Properties predicted by machine learning (not calculations):

- MgGa2/AlN (10-10) interface: ML-r²SCAN with HSE06 band edges (remark: this method failed a lab check) ΦBn 2.48 eV
- (01-14)-oriented CdSbAs surface [P3m1]: ML-r²SCAN+rVV10 surface energy σ 0.53 J m-2
- Ag2IF [Cmce], S substitutional on F (S_F): an ML model of the study of a defect (r²SCAN+rVV10, against HSE06's band edges) (remark: further charges may be stable) defect formation energy at mid-gap under the most favorable growth conditions 1.42 eV
- CaMnHf2Se6 [P-1], missing Se atom (v_Se): ML-DD-RSH-CAM (remark: further charges may be stable) (0/1-) defect level above the top of the valence band 2.06 eV